1. Ti4LaLi (P4/mmm): ML-r2SCAN meta-GGA ε″ (interband, 2 eV) 23.7
2. triclinic CuTe₁₀N₄Br₄S₄Cl₂ (P-1, triclinic): ML-r²SCAN+rVV10 estimated band-gap deformation potential dE_g/d ln V 0.82 eV
3. cubic CaBa₃Sn₄O₁₂ (Im-3, cubic): ML-r²SCAN+SOC energy separation of the spin-split valence bands 0.00 meV
4. monoclinic Zr₃TiZn₄Sn₄As₄ (Cm, monoclinic): ML-r2SCAN meta-GGA volume-normalized absorption cross section of a small nanosphere in water (400–700 nm) 10.9 μm²/μm³
5. Ba4GdBi3O12 (Im-3m): ML-r2SCAN meta-GGA transverse acoustic velocity 2.91 km s⁻¹
6. orthorhombic Ba₂TcO₃ (Immm, orthorhombic): ML-r²SCAN+U average sound velocity 3.02 km s⁻¹
7. orthorhombic Sr₄GaSb₆Pd₁₉ (Pmm2, orthorhombic): ML-r2SCAN meta-GGA real part ε1 of the complex permittivity for 633 nm light -3.2
8. monoclinic BiMg₃O₂(SeO₃)₂I (P2₁/c, monoclinic): ML-r²SCAN+rVV10 vibrational free energy at 100 K 61.0 meV/atom